Estimates, from a fitted model

# ML-estimated T_m [kelvin]; ML-estimated atomic volume [Å³]; ML-estimated heat conductivity [W/(m K)]; ML-estimated enthalpy of formation ΔH_f [eV/atom]
Se1 Si1 Sn1 (No. 62) 910, 24.1, 2.85, -0.29
Dy1 Ga1 Ni1 1400, 17.98, 12.9, -0.64
Ir3Sb2O2 (C2/m) 1571, 15.52, 8.7, -0.64
Br3 H1 Mn1 567, 24.5, 1.20, -0.95
Co4 Ge1 P3 1412, 11.81, 12.3, -0.47
BaHg2 923, 30.5, 9.2, -0.54
Si1 Zn2 991, 17.36, 8.5, -0.06
S2 Y1 (No. 129) 1795, 19.92, 3.29, -1.99
Nb0.95Ti0.05C0.94 3573, 11.11, 49.3, -0.73
Cr3 Ga1 Ni1 Te7 1093, 24.8, 1.44, -0.39
Cr1 Ir2 Te4 1383, 22.5, 3.68, -0.30
Cu1 I2 649, 32.1, 1.48, -0.23
Cu3 Pt5 1578, 13.89, 72, -0.10
Al1 Mo1 Pt1 1845, 14.91, 13.5, -0.57
RbSbO3 1679, 16.20, 3.89, -1.84